About these data: all values are estimated by a machine-learned model of the named method and are neither calculated nor measured. Some random noise has been added.

In the case of the nearest-neighbour pair of substitutional Mo on the Ga site and the Hf-on-Ga substitution in GaAs, the neutral-pair binding energy from ML-HSE06 is about 0.6 eV.
For the Co_i defect paired with C at an interstitial site at nearest-neighbour distance in zinc-blende CdTe (remark: all defects neutral), the ML-HSE06 defect-pair binding energy is 3.5 eV.
Modelling Ba on the Zr sublattice immediately neighbouring S at a site normally held by O in zircon, ZrSiO4 (remark: all defects neutral) with ML-HSE06, one finds that the binding energy is about 1.07 eV.
In the ML-HSE06 description of a single B3V defect in Si with the Ta interstitial attached (remark: all defects neutral), the binding energy of the added interstitial is 4.81 eV.
ML-HSE06 neutral-pair binding energy for the In_Si substitutional defect immediately neighbouring interstitial C in SiGe: 0.79 eV.
Entry for the VGe2 (CrSi2 type)/Si(001) heterointerface hosting Bi on a host lattice site (remark: an idealized interface): ML-r2SCAN minimum segregation energy (interface minus semiconductor interior, at the most favourable site) = -1.1 eV.
Based on ML-r2SCAN+rVV10, the relaxed separation work for the La(001)/A-type sesquioxide-type La2O3(0001) junction incorporating a sheet density of 3.7e14 C atoms per cm² (remark: this method failed a lab check: a work of adhesion's change between two substrates) is estimated at 1.3 J/m².
